| compound | symmetry | method | width of hyperbolic range [eV] |
|---|---|---|---|
| tetragonal Sc-Pt-In compound ScPt2In9 | I41/amd | ML-r2SCAN | 0.000 |
| tetragonal Mn-Pt-Al compound Mn4Pt15Al | P4/mmm | ML-r2SCAN | 0.000 |
| Ca2MnC2 | C2/c | ML-r2SCAN | 0.010 |
| V5Pt | Cmmm | ML-r2SCAN | 0.000 |
| tetragonal Mn-Ni-In compound Mn2Ni9In | P4/mmm | ML-r2SCAN | 0.000 |
| orthorhombic Co-Au-Zn compound CoAu3Zn8 | Fmmm | ML-r2SCAN | 0.000 |
| hexagonal C2 P1 S1 Ti4 | P-6m2 | ML-r2SCAN | 0.000 |
| orthorhombic Sm-Ir-Pt compound SmIrPt4 | Cmmm | ML-r2SCAN | 0.000 |
| MgAl7B8Pt32 | C2/c | ML-r2SCAN | 0.000 |
| Rh2Cu2Al | C2/c | ML-r2SCAN | 0.000 |
| MnHf2Cr3 | Cmmm | ML-r2SCAN | 0.000 |
| monoclinic Ag-Al-Sn compound Ag8Al2Sn | C2/m | ML-r2SCAN | 0.000 |